Machine-learning estimates, not calculations

crystal  functional  remark  work of separation [J/m²]
Ta(110) on Si-ended Mo5Si3(110) (W5Si3 structure)  estimated r²SCAN+rVV10  this method has passed no lab check, and failed one on pairs that react  4.51
Im-3m V(100) covered by I4/mmm ZrAl3(001)  estimated r²SCAN+rVV10  -  3.73
F-43m CdSe(100) covered by I4_1/amd ZrSiO4(110)  estimated r²SCAN+rVV10  -  0.41
Cmc21 Si2N2O(110) on Fm-3m NaI(100)  estimated r²SCAN+rVV10  -  0.56
P-62m Pd2Si(10-10) covered by P-3m1 NiTe2(0001)  estimated r²SCAN+rVV10  -  1.61
P4/nmm InBi(001) covered by Pm-3m TbMg(110)  estimated r²SCAN+rVV10  -  1.57
Cmcm Pd3S(111) covered by I4/mmm Gd2BiO2(103)  estimated r²SCAN+rVV10  -  2.12
Pnma CaZrO3(001) covered by I4/mmm Y2BiO2(001)  estimated r²SCAN+rVV10  this method failed a lab check: work of separation  1.38
R-3m LiPb(01-12) covered by I4_1md TaAs(101)  estimated r²SCAN+rVV10  -  1.51
F-43m InP(111)A covered by P6_3/mmc BN(0001)  estimated r²SCAN+rVV10  -  0.33
Fm-3m LiBr(100) covered by P6_3/mmc MnAs(10-10)  estimated r²SCAN+rVV10  this method failed a lab check: work of separation  0.37
P-4m2 InGaP2(001) [zincblende (100)] covered by I4/mmm VNi3(101)  estimated r²SCAN+rVV10  this method failed a lab check: work of separation  3.8